Estimated by a model fitted to DFT

crystal  space group  case  functional  result
Ta  -  B on the Ta site paired with a Ta vacancy, bcc  ML-r2SCAN  hopping barrier for long-range diffusion 1.23 eV
germanium  -  As substituting for Ge next to a Zn atom occupying a Ge site  ML-predicted HSE06  binding energy (positive if they attract) (As_Ge(+1) + Zn_Ge(-2) → As_Ge–Zn_Ge(-1)) 0.87 eV
4H-SiC  P63mc  B replacing a Si atom next to Te in place of one Si atom  ML-estimated HSE06  complex binding energy with E_F at the conduction band's bottom 0.41 eV
α-quartz SiO2  -  nearest-neighbor pair of a Na interstitial and the O vacancy  surrogate HSE06  charge-conserving binding energy for v_O(0) + Na_i(+1) → v_O–Na_i(+1) -0.02 eV